# Values estimated by a neural network for known or invented materials

ML-r2SCAN+rVV10 with HSE06 band edges run on CoAl(110) bonded to NaF(110) finished: Ec − EF at the interface = 2.82 eV
ML-r2SCAN+rVV10 with HSE06 band edges run on Cd(0001) bonded to BaO(110) finished: Ec − EF at the interface = 0.68 eV
ML-r2SCAN+rVV10 with HSE06 band edges run on Bi(0001) bonded to Zr-terminated SrZrO3(101) finished: Ec − EF at the interface = 2.61 eV
ML-r2SCAN+rVV10 with HSE06 band edges run on Cu3Au(111) bonded to B2O3(01−11) finished: Ec − EF at the interface = 3.39 eV
ML-r2SCAN+rVV10 with HSE06 band edges run on Pt(111) bonded to diamond-type C(111) finished: Ec − EF at the interface = 3.94 eV
ML-r2SCAN+rVV10 with HSE06 band edges run on Rh(001) bonded to diamond-type C(001) finished: Ec − EF at the interface = 4.46 eV
ML-r2SCAN+rVV10 with HSE06 band edges run on La(001) on CuAlO2(01−12) (delafossite structure) finished: Ec − EF at the interface = 1.24 eV
ML-r2SCAN+rVV10 with HSE06 band edges run on Au(001) bonded to KBr(110) finished: Ec − EF at the interface = 2.85 eV
ML-r2SCAN+rVV10 with HSE06 band edges run on Pt(001) on NaCl(110) (rock salt structure) finished: Ec − EF at the interface = 3.14 eV
ML-r2SCAN+rVV10 with HSE06 band edges run on Al3Sc(111) bonded to LaGaO3(100) finished: Ec − EF at the interface = 1.50 eV
ML-r2SCAN+rVV10 with HSE06 band edges run on Ag(001) bonded to Y2Si2O7(110) finished: Ec − EF at the interface = 2.53 eV
ML-r2SCAN+rVV10 with HSE06 band edges run on Mo(110) bonded to BaO(001) finished: Ec − EF at the interface = 0.49 eV